Estimates for ideal, clean interfaces

When Pm-3n Nb3Pt(110) on Fm-3m Cu(100) is calculated with estimated r2SCAN+rVV10, the work of separation is 3.68 J/m².
When Ca₂ZnN₂(001) covered by LaMg₃(100) is calculated with estimated r2SCAN+rVV10 (remark: this method failed a lab check: work of separation), the work of separation is 1.75 J/m².
We ran estimated r2SCAN+rVV10 on P21 Te2O5(10-1) on Fdd2 PdF4(100) and found that its work of separation is 0.88 J/m².
When Pm-3m LaMg(110) on P213 ZrOS(110) is calculated with estimated r2SCAN+rVV10 (remark: this method failed a lab check: work of separation), the work of separation is 1.97 J/m².